Properties predicted by machine learning for real and hypothetical materials (not calculations).

Compound	Symmetry	System	Theory	Lattice thermal conductivity along [001] [W/m-K]
CaAlCl5 (calcium aluminum chloride)	C2/c, No. 15	calculated at 300 K	ML-r2SCAN+rVV10	1.0
Ca3Zr2O7 (calcium zirconium oxide)	Cmc21, No. 36	calculated at 300 K	ML-r²SCAN	4
SmB3O6	C2/c	at 300 K	ML-r²SCAN	5
Ra3BiO3Cl3	Pnma	at 300 K	ML-r2SCAN+rVV10	0.8
AgInW2O8 (silver indium tungstate)	C2/c, No. 15	calculated at 300 K	ML-r²SCAN	4
Zn7Hg5RuS14 (zinc mercury ruthenium sulfide)	P-1, No. 2	calculated at 300 K	ML-r2SCAN+rVV10	1.0
Ba2Lu2Mn4O11 (barium lutetium manganese oxide)	Cmmm, No. 65	calculated at 300 K	ML-r2SCAN+U	4
Sr3MoO6 (strontium molybdenum oxide)	Cmc21, No. 36	calculated at 300 K	ML-r2SCAN+U	2.1